The numbers that follow are not calculations or measurements: all are machine-learned estimates of what the specified method would give. Some random noise has been added.

If ML-estimated HSE06 is used for H at a site normally held by O and one W atom in an interstitial position on neighbouring sites in Ga2O3 (C2/m), the resulting neutral-pair binding energy (positive when the pair is more stable than its separate neutral parts) is 2.51 eV.
In this work, the full dissociation energy (cost of separating the cluster into a vacancy and individual dopants, all neutral) for a vacancy with three P and one Al on neighbouring lattice sites in Ge at the ML-estimated HSE06 level is 4.42 eV.
Using ML-estimated HSE06, we find that the trapping energy (energy released when the neutral cluster binds one more neutral interstitial) for Mn at an interstitial site added to a dopant-vacancy complex of composition Mg3V in germanium is 2.3 eV.
In ML-estimated r2SCAN, the segregation energy per atom (most stable interface position minus a position inside the semiconductor) associated with a single Mg atom replacing Si where Hf meets Si(110) (remark: an idealized interface) is -2.6 eV.
ML-estimated r2SCAN | interstitial Fe sitting between the amorphous Ti0.8B0.2O1.63N0.18 film and the SiGe(001) surface (remark: an idealized interface; a learned potential made the glass) | segregation energy (negative when the best interface site is more stable than a site inside the semiconductor) | 0.0 eV
We report the ML-estimated HSE06 binding energy (separated minus paired, all defects neutral) for the 1NN complex of the Bi-on-Si substitution with substitutional Mg on the Si site in SiC (P63mc) as 2.6 eV.
ML-estimated r2SCAN puts the dopant segregation energy for an interface between Ni3Ge (Cu3Au type) and Ge(111) containing an interstitial C atom (remark: an idealized interface) at -2.8 eV.
The ML-estimated HSE06 number for the association energy (energy released on pairing, with all species neutral) of zinc-blende AlAs with the Ni_Al substitutional defect sitting right next to substitutional Re on the Al site is about 0.7 eV.
The value we adopt for the ML-estimated r2SCAN+rVV10 relaxed separation work of an interface holding O at a dose of 7.5e14 cm^-2 between Ru(0001) and Fe2P-type Pd2Si(11-21) (remark: this method has passed no lab check, and failed one on pairs that react) is about 2.1 J/m².
ML-estimated r2SCAN bulk-to-interface transfer energy (dopant energy at the best interface site minus that in the semiconductor) for the Zn_i defect at the amorphous La2O3/Ge(001) interface (remark: an idealized interface; a learned potential made the glass): about -2.3 eV.
For the relaxed adhesion energy (work per area to split the interface, minimized over which surface keeps the impurity) of Au(001) in contact with ZnF2(110) (rutile structure) across an interface containing a sheet density of 1.3e15 S atoms per cm² (remark: this method failed a lab check: a work of adhesion's change between two substrates), ML-estimated r2SCAN+rVV10 yields about 0.4 J/m2.
For the pairing energy (isolated neutral defects minus neutral pair, positive if bound) for ZnS (F-43m) with an interstitial F atom sitting right next to one Si atom in place of a host S atom, the ML-estimated HSE06 value is 2.46 eV.
The table lists the ML-estimated r2SCAN+rVV10 film-substrate work of separation (including relaxation, with the impurity remaining on the surface where it is more stable) for the Cu(111)-on-spinel-type MgGa2O4(001) interface carrying a sheet density of 8.7e14 F atoms per cm² (remark: this method failed a lab check: a work of adhesion's change between two substrates) as 0.7 J/m2.
At the ML-estimated r2SCAN level, the interfacial segregation energy for one N atom in an interstitial position at the plane of contact between Cd (hcp) and Si(111) (remark: an idealized interface) is -1.10 eV.
